Machine-learning estimates for real and hypothetical materials (not simulated directly):

compound & symmetry & theory & SOC-corrected cohesive energy [eV atom⁻¹] \\
\hline
Ge1 Ir1 Mn9 W6 & I-4m2, no. 119 & ML-r²SCAN & 5.0 \\
Bi1 Sc6 Se2 Te3 & C2/m, no. 12 & ML-r²SCAN & 4.5 \\
La6 Mn2 N1 & P2_1/c, no. 14 & ML-r²SCAN & 4.1 \\
Ag2 As1 Br6 Tl1 & R-3, no. 148 & ML-r2SCAN+rVV10 & 2.4 \\
Hf3 Ir4 Si4 & Immm, no. 71 & ML-r²SCAN & 6.7 \\
Ir1 Mn3 Y4 & Pmmm, no. 47 & ML-r²SCAN & 4.3 \\
Al1 Mo1 Ta10 Zn4 & P1, no. 1 & ML-r²SCAN & 5.7 \\
Au1 Pd1 Si2 & I4/mmm, no. 139 & ML-r²SCAN & 4.3 \\
SrSn3S4 & Pbcn & ML-r2SCAN+rVV10 & 4.0 \\
ZrMnAu6 & C2/m & ML-r²SCAN & 4.2 \\
Au1 Ca4 & Fdd2, no. 43 & ML-r²SCAN & 2.7 \\
In4 Ir3 Pt1 & I4/mmm, no. 139 & ML-r²SCAN & 4.4 \\
Ag2 Ca1 K2 Sb2 & R-3m, no. 166 & ML-r2SCAN+rVV10 & 2.8 \\
Ru6 Sb1 Zn1 & P4/mmm, no. 123 & ML-r²SCAN & 4.8 \\
Au1 Ni1 Pt1 & P6_3/mmc, no. 194 & ML-r²SCAN & 4.4 \\
Co3Li & Pm-3m & ML-r²SCAN & 3.8 \\
La3 O2 Rh7 & R-3m, no. 166 & ML-r²SCAN & 5.6 \\
Zr2NTe2 & R-3m & ML-r2SCAN+rVV10 & 5.5 \\
Ga1 Ge10 Sn4 & I4/m, no. 87 & ML-r²SCAN & 3.4 \\
Al3 Au1 O6 & P-1, no. 2 & ML-r²SCAN & 5.6 \\
Yb2CaPd3Sb4 & P-4m2 & ML-r2SCAN+rVV10 & 4.0 \\
La5Au2In & I4/mcm & ML-r²SCAN & 4.2 \\
Mg2IrPtGa4 & Amm2 & ML-r²SCAN & 3.8 \\
Pd6 Sb1 Sn12 & Im-3, no. 204 & ML-r²SCAN & 3.5 \\